About these data: all values are estimated by a machine-learned model of the named method and are neither calculated nor measured. Some random noise has been added.

Using ML-estimated r2SCAN, we find that the segregation energy (final minus initial energy as the dopant leaves the semiconductor interior for the best interface site) for Mg substituting for Si sitting between the TiRh3 film and the Si(001) surface (remark: an idealized interface) is -3.5 eV.
In the case of Pd(111) on polar orthorhombic hafnia-type ZrO2(210) with Ti at an areal density of 2.6 nm^-2 between them (remark: this method failed a lab check: a work of adhesion's change between two substrates), the film-substrate work of separation (including relaxation, with the impurity remaining on the surface where it is more stable) from ML-estimated r2SCAN+rVV10 is 2.1 J/m2.
For reference, the ML-estimated r2SCAN interfacial work of separation for rutile-type RuO2(110) covered first with 3.8 Mn atoms per square nanometre and then with Pd(111) (remark: not checked against measurements) is 1.5 J/m².
For the Zn_Si substitutional defect located at the Si(111)/Gd5Si3 boundary (remark: an idealized interface), ML-estimated r2SCAN gives the segregation energy (minimum dopant energy over interface sites minus its energy within the semiconductor) as -1.8 eV.
This section concerns an interstitial Ru atom immediately neighbouring the W_i defect in InGaAs2 (P-4m2) (remark: all defects neutral), whose pairwise binding energy in ML-estimated HSE06 is 1.9 eV.
Estimated neutral binding energy (referenced to the two isolated neutral defects, positive if pairing is favoured) for polar orthorhombic HfO2 containing a single Ti interstitial and a single Re atom replacing Hf as nearest neighbours (ML-estimated HSE06): 5.68 eV.
As for the amorphous Zr0.9Y0.1O1.95/Si(001) interface with a single Ga atom replacing Si (remark: an idealized interface; a learned potential made the glass), the interfacial dopant segregation energy with ML-estimated r2SCAN comes out at 0.43 eV.
The ML-estimated r2SCAN+rVV10 data give the interfacial work of separation for the Cr(110)/Pd2Si(10-11) (Fe2P structure) junction incorporating 9.4 atoms/nm² of Cr (remark: this method has passed no lab check, and failed one on pairs that react) as 3.75 J/m².
The bulk-to-interface segregation energy for the PdSn4/Si(110) heterointerface hosting an interstitial Al atom (remark: an idealized interface), according to ML-estimated r2SCAN, is -3.1 eV.
With exchange and correlation described by ML-estimated HSE06, the pair stabilization energy (energy saved by combining two neutral defects into a neutral complex) for the La-on-Si substitution next to Pd at a site normally held by Si in SiGe is about 1.40 eV.
